Machine-learning estimates, not calculations

Within surrogate HSE06, As_O + V_O complex with charge +1 in HfSiO4 (space group I41/amd) (zircon-type) is found to have a migration barrier of 2.99 eV.

A complex of substitutional As on the O sublattice and an extra, interstitial Fe atom in α-Al2O3 was studied in surrogate HSE06 (remark: shallow levels aren't counted), where its ε(+5/+3) referenced to the valence band edge equals 0.96 eV.

Within ML-HSE06, Sc occupying one Si site and B substituting for Si side by side in orthorhombic Si2N2O (remark: shallow levels aren't counted) is found to have a ε(0/-1) above the valence band maximum of 1.28 eV.

Co migration by the interstitial mechanism in HfO2 (space group Pca21) (polar orthorhombic, charge +1) was studied in ML-r2SCAN, where its migration barrier equals 1.91 eV.

A complex of Te on the F site and a V_Ca vacancy in CaF2 (space group Fm-3m) was studied in estimated HSE06 (remark: shallow levels aren't counted), where its transition level above valence band (+1/0) equals 3.07 eV.

Zr replacing a C atom beside a N_C substitution in diamond was studied in ML-predicted HSE06 (remark: shallow levels aren't counted), where its CBM-referenced depth of ε(+1/0) equals 1.96 eV.

Substitutional Al on the Ga site immediately neighbouring the Sr_Ga substitutional defect in InGaZnO4 (space group P2/m) (an ordered alloy) was studied in ML-HSE06 (remark: shallow levels aren't counted), where its ε(0/-1) above the valence band maximum equals 0.75 eV.

A manganese atom occupying a scandium site beside copper on the scandium site in bixbyite Sc2O3 was studied in ML-estimated HSE06 (remark: shallow levels aren't counted), where its depth of the 0/-1 level below the CBM equals 3.65 eV.

Within ML-HSE06, a H_i interstitial beside interstitial Cu in 4H-SiC (remark: shallow levels aren't counted) is found to have a +2/0 level relative to the VBM of 1.14 eV.

Zr_int [0] in GaSb (space group F-43m) (zinc-blende) was studied in estimated r2SCAN, where its hopping barrier for long-range diffusion equals 1.39 eV.

Within ML-predicted r2SCAN, Zr_i [+1] in zinc-blende ZnTe is found to have a diffusion barrier of 1.59 eV.

The C_O-V_Sn complex in rutile SnO2 was studied in surrogate HSE06, where its E_B (neutral) equals 7.64 eV.

One S atom in place of a host O atom and a single Li atom replacing Si on neighbouring sites in α-quartz SiO2 was studied in ML-HSE06 (remark: shallow levels aren't counted), where its -1/-3 transition level relative to the CBM (downward) equals 2.31 eV.

Mo atom at an interstitial site, q = +1 in BAs (space group F-43m) (zinc-blende) was studied in ML-estimated r2SCAN, where its diffusion barrier equals 2.45 eV.

Ca(Ni) diffusing via V(Ni) in orthorhombic NiSi was studied in ML-predicted r2SCAN, where its energy barrier for diffusion (excluding formation) equals 2.51 eV.

Within ML-HSE06, Ta on Mo's site next to Ti on Mo's site in 2H-MoS2 (space group P63/mmc) is found to have a binding energy (positive if they attract) (Ta_Mo(-1) + Ti_Mo(-2) → Ta_Mo–Ti_Mo(-3)) of -1.01 eV.